tetragonal HgBeSe2 (P4_122, #91); ML-r2SCAN; cohesion energy: 2.8 eV per atom
tetragonal Y7Lu40BiO32 (P4_2mc, #105); ML-r2SCAN; cohesion energy: 6.4 eV per atom
LiRhS2 (R-3m); ML-r2SCAN; cohesion energy: 4.2 eV per atom
monoclinic BeSc2Si34C36 (Cm, #8); ML-r2SCAN; cohesion energy: 6.4 eV per atom
monoclinic Mg2FeHf3N6 (P2/m, #10); ML-r2SCAN; cohesion energy: 6.1 eV per atom
monoclinic Sr2In5Al4 (C2/m, #12); ML-r2SCAN; cohesion energy: 3.0 eV per atom
NbAlCo2 (F-43m); ML-r2SCAN; cohesion energy: 5.3 eV per atom
hexagonal Ca2NiZn2As3 (P6_3/mmc, #194); ML-r2SCAN; cohesion energy: 3.4 eV per atom
Sb2Hg7F18 (P21/c); ML-r2SCAN+rVV10; cohesion energy: 2.9 eV per atom
trigonal InAgSb8Ir3 (P-3m1, #164); ML-r2SCAN+rVV10; cohesion energy: 4.1 eV per atom
monoclinic C8H20ClCrNO3 (C2, #5); ML-r2SCAN+rVV10; cohesion energy: 4.1 eV per atom
monoclinic Pd2Ta4C3P3 (C2/c, #15); ML-r2SCAN; cohesion energy: 6.8 eV per atom